# Output of a DFT surrogate for materials that may not exist

compound, space group, theory, formation energy [eV/atom]
Sn3InAs, Imm2, ML-r2SCAN+rVV10, -0.05
S3C2, C2/m, ML-r2SCAN+rVV10, 0.22